Q: What does ML-r2SCAN+rVV10 give for La6CS5 (space group C2/m)?
A: The unscreened plasma frequency is 4.1 eV.

Q: What does ML-r2SCAN meta-GGA give for Hf2IrBa (space group P42/mmc)?
A: The unscreened plasma frequency is 2.8 eV.

Task: estimate the ML-r2SCAN+rVV10 result for W2MoTe4S2 (space group P3m1).
Answer: unscreened plasma frequency 0.5 eV

Q: What does ML-r2SCAN meta-GGA give for Ga3PdScY2Ge2 (space group Amm2)?
A: The unscreened plasma frequency is 3.3 eV.

Task: estimate the ML-r2SCAN meta-GGA result for Au2Rh14In21Cd3La14 (space group P4mm).
Answer: unscreened plasma frequency 2.7 eV

Q: What does ML-r2SCAN meta-GGA give for NiAl8Ca2Sr3Ba6 (space group Cm)?
A: The unscreened plasma frequency is 1.5 eV.

Task: estimate the ML-r2SCAN meta-GGA result for In5Mg5Sr2 (space group Aea2).
Answer: unscreened plasma frequency 3.9 eV

Q: What does ML-r2SCAN meta-GGA give for Ga4SrCa2 (space group Immm)?
A: The unscreened plasma frequency is 3.2 eV.

Q: What does ML-r2SCAN meta-GGA give for LaRh6Si3As (space group P-6m2)?
A: The unscreened plasma frequency is 3.2 eV.

Task: estimate the ML-r2SCAN+rVV10 result for Sn2La20Te9S9 (space group Pmmm).
Answer: unscreened plasma frequency 2.6 eV

Q: What does ML-r2SCAN meta-GGA give for Ga2Pd2ZrMg (space group P-3m1)?
A: The unscreened plasma frequency is 5.5 eV.

Q: What does ML-r2SCAN meta-GGA give for Ga2V8Se (space group C2/m)?
A: The unscreened plasma frequency is 1.7 eV.